Machine-learning estimates:

* LaTi2Al2 in I4/mmm: ML-DFT (r2SCAN) intraband plasma frequency 2.5 eV
* Ti6ON2 in P-31m: ML-DFT (r2SCAN) r2SCAN plasma frequency 2.9 eV
* TaFe7 in P-6m2: an ML model of the bands' velocities (r2SCAN, with PBEsol's spin-orbit correction) r2SCAN plasma frequency 3.6 eV
* CrPdAuAl in F-43m: ML-DFT (r2SCAN) intraband plasma frequency 6.1 eV
* GaZn4Sn in Cmmm: ML-DFT (r2SCAN) intraband plasma frequency 9.2 eV
* Lu2Rh3Pt in P63/mmc: ML-r2SCAN, from the Fermi surface average plasma frequency 3.5 eV
* Cu7Au3Al4 in C2/m: ML-DFT (r2SCAN) intraband plasma frequency 6.6 eV
* La2NTe in P4/nmm: ML-r2SCAN+rVV10 intraband plasma frequency 3.2 eV
* Nb2In2SiBiPd11 in Pm: ML-DFT (r2SCAN) intraband plasma frequency 2.7 eV
* Ca5Ni in Cmmm: ML-DFT (r2SCAN) intraband plasma frequency 3.1 eV
* Ag5Bi3 in Pmma: ML-DFT (r2SCAN) intraband plasma frequency 4.6 eV
* MgZr6S12 in C2/m: ML-DFT (r2SCAN) intraband plasma frequency 2.4 eV
* Sr2Sc4Ge3Si in P-4m2: ML-DFT (r2SCAN) intraband plasma frequency 1.8 eV
* Y5Si2Bi2 in Cmce: ML-r2SCAN+rVV10 intraband plasma frequency 1.7 eV
* VW4O12 in Fmm2: ML-r2SCAN+U intraband plasma frequency 2.6 eV
* Y5SiAs4 in Fm-3m: ML-DFT (r2SCAN) intraband plasma frequency 2.9 eV